Calculated results with some random noise added

compound & case & theory & remark & binding energy for E_F pinned at the host's own trapped hole's level [eV] \\
\hline
monoclinic HfO2 & Ti-on-Hf substitution directly beside Sr occupying one Hf site & approximate HSE06 & the host may rearrange around Sr_Hf–Ti_Hf(+1); a lower state of Sr_Hf–Ti_Hf(+1) may be missing; the host may rearrange around Sr_Hf(+2) & 0.33 \\